Machine-learning estimates, not calculations

surrogate r2SCAN+rVV10 run on orthorhombic Cu3Sn (001) on cubic Fe (100) finished: work of separation = 2.9 J/m²
surrogate r2SCAN+rVV10 run on cubic NdZn (110) on rhombohedral Ba2NF (01-12) (remark: this method failed a lab check: work of separation) finished: work of separation = 0.56 J/m²
surrogate r2SCAN+rVV10 run on cubic Co2MnGe (100) on rhombohedral NaTmS2 (10-14) (remark: this method failed a lab check: work of separation) finished: work of separation = 1.86 J/m²
surrogate r2SCAN+rVV10 run on tetragonal Nb5Si3 (110) on cubic VTc (110) finished: work of separation = 4.98 J/m²
surrogate r2SCAN+rVV10 run on cubic SrMg (100) on hexagonal LaZn5 (10-10) finished: work of separation = 2.13 J/m²
surrogate r2SCAN+rVV10 run on cubic CuCl (110) on cubic Li3Sb (110) finished: work of separation = 0.85 J/m²
surrogate r2SCAN+rVV10 run on hexagonal Hf (0001) on tetragonal ZnF2 (100) (remark: this method failed a lab check: work of separation) finished: work of separation = 3.16 J/m²
surrogate r2SCAN+rVV10 run on cubic KMgF3 (100) on cubic YN (100) finished: work of separation = 0.69 J/m²
surrogate r2SCAN+rVV10 run on tetragonal HfO2 (100) on tetragonal SrCu2O2 (100) finished: work of separation = 1.26 J/m²
surrogate r2SCAN+rVV10 run on cubic TiW (100) [bcc (100)] on tetragonal Ni3P (100) finished: work of separation = 5.12 J/m²
surrogate r2SCAN+rVV10 run on hexagonal TaGe2 (10-10) on cubic ZnAl2S4 (110) (remark: this method failed a lab check: work of separation) finished: work of separation = 1.35 J/m²
surrogate r2SCAN+rVV10 run on cubic Nb3Te (111) on cubic Mo (110) finished: work of separation = 4.05 J/m²
surrogate r2SCAN+rVV10 run on cubic LaSe (100) on rhombohedral LiRhO2 (10-14) (remark: this method failed a lab check: work of separation) finished: work of separation = 2.65 J/m²
surrogate r2SCAN+rVV10 run on hexagonal NdGa2 (0001) on monoclinic Pt3Si (11-1) finished: work of separation = 3.7 J/m²
surrogate r2SCAN+rVV10 run on cubic Ca (110) on cubic Nb3Ge (100) finished: work of separation = 2 J/m²
surrogate r2SCAN+rVV10 run on hexagonal Co (0001) on tetragonal SrAu2O4 (112) (remark: this method failed a lab check: work of separation) finished: work of separation = 2.85 J/m²
surrogate r2SCAN+rVV10 run on hexagonal TiB2 (10-12) on tetragonal NbAs (001) finished: work of separation = 4.11 J/m²
surrogate r2SCAN+rVV10 run on orthorhombic Si2N2O (110) on tetragonal AgInS2 (101) finished: work of separation = 0.76 J/m²
surrogate r2SCAN+rVV10 run on tetragonal Ir3Si (001) on TaN (10-10) (P-62m) finished: work of separation = 4.58 J/m²
surrogate r2SCAN+rVV10 run on F-43m ScAuSn(110) on C2/m Ga2O3(100) finished: work of separation = 0.87 J/m²
surrogate r2SCAN+rVV10 run on film of Au (111) on VSi2 (11−21) (C40 type) (remark: this method has passed no lab check, and failed one on pairs that react) finished: work of separation = 2.61 J/m²
surrogate r2SCAN+rVV10 run on tetragonal ZnSnAs2 (110) on cubic RbF (100) finished: work of separation = 0.21 J/m²
surrogate r2SCAN+rVV10 run on trigonal HfTe2 (0001) on tetragonal AgLaOS (001) (remark: this method failed a lab check: work of separation) finished: work of separation = 0.71 J/m²
surrogate r2SCAN+rVV10 run on P21/m ZrTe3(001) on P4132 Ta3Al2C(110) finished: work of separation = 1.66 J/m²
surrogate r2SCAN+rVV10 run on film of CuPd (110) on NbSi2 (11−21) (C40 type) (remark: this method has passed no lab check, and failed one on pairs that react) finished: work of separation = 3.71 J/m²
surrogate r2SCAN+rVV10 run on cubic FeSi (110) on tetragonal AgAlTe2 (110) finished: work of separation = 1.71 J/m²
surrogate r2SCAN+rVV10 run on P-3m1 CaI2(0001) on R-3m KHoS2(0001) finished: work of separation = 0.14 J/m²
surrogate r2SCAN+rVV10 run on cubic YZn (100) on cubic MgPd (100) finished: work of separation = 3.62 J/m²
surrogate r2SCAN+rVV10 run on monoclinic Ni3Sn4 (100) on orthorhombic GeAsSe (001) (remark: this method failed a lab check: work of separation) finished: work of separation = 1.05 J/m²
surrogate r2SCAN+rVV10 run on tetragonal RuO2 (101) on rhombohedral B6O (0001) (remark: this method failed a lab check: work of separation) finished: work of separation = 4.48 J/m²
surrogate r2SCAN+rVV10 run on I4/mmm PbF4(001) on Pm-3m RbCaF3(100) finished: work of separation = 0.43 J/m²
surrogate r2SCAN+rVV10 run on film of Rh (111) on WO2 (111) (tugarinovite type) (remark: this method has passed no lab check, and failed one on pairs that react) finished: work of separation = 2.53 J/m²